# Estimates from a network trained on simulations for known or invented materials (not simulated directly)

KPb2Nb3O10 (I41/amd); ML-DFT-HSE06; estimated SOC-corrected band gap: 2.68 eV
Ba2 Bi1 S5 Sb1 (Cmc2$_{1}$); ML-r2SCAN+rVV10; estimated SOC-corrected band gap: 0.24 eV